Cu2NiPSe4 (P1) was studied in ML-r²SCAN, where its unscreened plasma frequency equals 0.81 eV.
La2GeCu (Cmc21) was studied in ML-r²SCAN, where its unscreened plasma frequency equals 1.97 eV.